Within ML-r2SCAN+rVV10 and r2SCAN, ZnAl4Sb4S (space group R3m, no. 160) is found to have a Fröhlich coupling constant α for holes of 0.291. Within ML-r²SCAN, Na3VO3S (space group R3c, no. 161) is found to have a Fröhlich coupling constant α for holes of 9.4. Within ML-r2SCAN+rVV10 and r2SCAN, MgP3 (space group C2/m, no. 12) is found to have a Fröhlich coupling constant α for holes of 0.43. Cs2AgVO4 (space group P-1) was studied in ML-r²SCAN, where its Fröhlich coupling constant α for holes equals 11.5. Ba2InTlSe5 (space group Cmc2_1, no. 36) was studied in ML-r2SCAN+rVV10 and r2SCAN, where its Fröhlich coupling constant α for holes equals 2.18. Cs2K2VCu2MoO8 (space group Fddd, no. 70) was studied in ML-r2SCAN+rVV10 and r2SCAN, where its Fröhlich coupling constant α for holes equals 6.8. Lu6WO12 (space group R-3) was studied in ML-r²SCAN, where its Fröhlich coupling constant α for holes equals 5.1. La3BeVS7 (space group P6_3, no. 173) was studied in ML-r2SCAN+rVV10 and r2SCAN, where its Fröhlich coupling constant α for holes equals 2.28. Within ML-r²SCAN, Ca5Si2P6 (space group P-6m2) is found to have a Fröhlich coupling constant α for holes of 0.91. La2Te2S (space group Fmm2, no. 42) was studied in ML-r²SCAN, where its Fröhlich coupling constant α for holes equals 1.35. ordered Zn0.25Mg0.75Te (space group P-43m, no. 215) was studied in ML-r²SCAN, where its Fröhlich coupling constant α for holes equals 1.10. Mg2GeSiAs4 (space group I-4) was studied in ML-r²SCAN, where its Fröhlich coupling constant α for holes equals 0.229. Sn3O3N2 (space group R3m, no. 160) was studied in ML-r²SCAN, where its Fröhlich coupling constant α for holes equals 2.78. Within ML-r²SCAN, ZnGaAlSe4 (space group I-4, no. 82) is found to have a Fröhlich coupling constant α for holes of 1.01. Ge3O3N2 (space group Cmcm) was studied in ML-r²SCAN, where its Fröhlich coupling constant α for holes equals 2.50. Within ML-r²SCAN, K2In2SiS6 (space group Cc) is found to have a Fröhlich coupling constant α for holes of 4.4.